Surrogate-model predictions for possibly hypothetical materials

ML-r2SCAN with HSE06 band edges run on PtAl2 on GaP(110) (remark: this method failed a lab check) finished: electron barrier = 1.33 eV
ML-r2SCAN with HSE06 band edges run on ScPd3 on H-terminated diamond(110) (remark: this method failed a lab check) finished: electron barrier = 4.79 eV
ML-r2SCAN with HSE06 band edges run on OsB2 on SiGe(110) (remark: this method failed a lab check) finished: electron barrier = 0.72 eV
ML-r2SCAN with HSE06 band edges run on Nb5Si3 on AlGaAs2(110) (remark: this method failed a lab check) finished: electron barrier = 0.76 eV
ML-r2SCAN with HSE06 band edges run on Hf2Ni on Ge(110) (remark: this method failed a lab check) finished: electron barrier = 0.51 eV
ML-r2SCAN with HSE06 band edges run on Mo₃Si/AlN(0001̄) (remark: this method failed a lab check) finished: electron barrier = 2.36 eV
ML-r2SCAN with HSE06 band edges run on Ni on AlN(0001) (remark: this method failed a lab check) finished: electron barrier = 3.12 eV
ML-r2SCAN with HSE06 band edges run on Ti₂Ga₃/AlN(0001̄) (remark: this method failed a lab check) finished: electron barrier = 2.36 eV